ML-r2SCAN+rVV10 with HSE06 band edges predicts that an orthorhombic MgB4(001)/tetragonal CuAlSe2(101) heterostructure has a VBO (MgB4 − CuAlSe2) of 1.32 eV.